These calculated values have been blurred a little, so none is exact.

The approximate r2SCAN segregation energy (from the interior of Si) for interstitial hydrogen at the interface of Si0.5Ge0.5 grown on (001)-oriented silicon (2D concentration of 0.84×10¹⁴ atoms per cm²) (remark: the alloy is an ordered stand-in) is 0.0 eV.
Approximate r2SCAN predicts the segregation energy (from the interior of GaAs) for Be_Ga or Be_In at the In0.5Ga0.5P/GaAs(001) interface (2D concentration of 0.78×10¹⁴ atoms per cm²) to be about -0.05 eV.
Q: What is the approximate HSE06 segregation energy (from the interior of GaP) for interstitial lithium at the interface of GaP grown on (001)-oriented silicon (2D concentration of 1.69×10¹⁴ atoms per cm²)? A: about -0.28 eV.
Applied to Mn_Ga or Mn_In at the In0.5Ga0.5As/InP(001) interface (2D concentration of 1.43×10¹⁴ atoms per cm²), approximate r2SCAN gives the segregation energy (from the interior of InP) as about -0.2 eV.
The segregation energy (from the interior of Si) that approximate r2SCAN assigns to B_Ge or B_Si at the interface between Si and the Si0.75Ge0.25(001) substrate (2D concentration of 1.66×10¹⁴ atoms per cm²) (remark: the alloy is an ordered stand-in) is -0.12 eV.
What does approximate HSE06 give for the segregation energy (from the interior of GaN) of sulfur occupying the nitrogen site at the boundary between the Al0.25Ga0.75N layer and the underlying GaN(0001) (2D concentration of 2.85×10¹⁴ atoms per cm²)? 0.0 eV.
[approximate HSE06] The segregation energy (from the interior of Ge) for the Ge/Si(001) heterostructure with an interfacial Ge or Si atom replaced by N (2D concentration of 1.69×10¹⁴ atoms per cm²) (remark: another sort of site lies lower) is about -0.48 eV.
The short answer is that the approximate r2SCAN segregation energy (from the interior of Si) for interstitial hydrogen at the interface of Si0.5Ge0.5 grown on (111)-oriented silicon (2D concentration of 1.95×10¹⁴ atoms per cm²) (remark: the alloy is an ordered stand-in) is about 0.00 eV.
Next is Sc_Al or Sc_Ga at the Al0.25Ga0.75As/GaAs(001) interface (2D concentration of 1.56×10¹⁴ atoms per cm²), where approximate r2SCAN puts the segregation energy (from the interior of GaAs) at about 0.04 eV.
The short answer is that the approximate r2SCAN segregation energy (from the interior of Si0.5Ge0.5) for substitutional Be on Ge or Si sites at the Si0.5Ge0.5/Ge(001) interface (2D concentration of 0.78×10¹⁴ atoms per cm²) (remark: the alloy is an ordered stand-in) is -0.3 eV.
Approximate r2SCAN predicts the segregation energy (from the interior of Si) for Al in place of Si at the interface of GaP on Si(001) (0.84×10¹⁴ per cm²) to be about -1.07 eV.
The approximate r2SCAN value of the segregation energy (from the interior of Si) for interstitial oxygen at the interface of Si0.75Ge0.25 grown on (001)-oriented silicon (2D concentration of 1.69×10¹⁴ atoms per cm²) (remark: the alloy is an ordered stand-in; a nearly equal site gives another shift) is -0.05 eV.
Applied to Be in place of Ge or Si at the interface of Si0.5Ge0.5 on Si(111) (1.95×10¹⁴ per cm²) (remark: the alloy is an ordered stand-in), approximate HSE06 gives the segregation energy (from the interior of Si0.5Ge0.5) as about 0.0 eV.
For interstitial oxygen at the interface of Si0.75Ge0.25 grown on (001)-oriented silicon (2D concentration of 1.69×10¹⁴ atoms per cm²) (remark: the alloy is an ordered stand-in; a nearly equal site gives another shift), the segregation energy (from the interior of Si) expected from approximate r2SCAN is -0.12 eV.
